Estimates, from a fitted model

For each compound: ML-estimated band gap [eV]; ML-estimated Debye temperature [K]
AgPSe2: 1.9, 179
Sr3Bi0.36Sb0.7N0.97O0.05: 1.0, 276
TlNaS2: 2.1, 190
Cs0.7Tl3.3MnI6: 2.7, 96.6
tetragonal Br1.9CuI0.1O2Sr2 [I4/mmm, no. 139]: 2.0, 250
Mn0.01Al0.99N: 5.6, 954
Mg2VBiO6: 2.9, 393
hexagonal Zn2TeO [P63mc, no. 186]: 1.6, 242
K0.05Cs0.95ScSe2O6: 5.1, 272
Ni2O0.05PS1.95Y: 0.71, 392
ordered GeS0.75Se0.25: 1.5, 254
monoclinic Li2In2SiS5.2Se0.8 [Cc, no. 9]: 3.4, 270
CuAl0.7In0.3O2: 2.8, 500
Sb1.8Sn2Bi0.2O7: 3.3, 378
Ho(NO3)3: 4.6, 269
Sc0.9Ga0.1CO3: 5.0, 534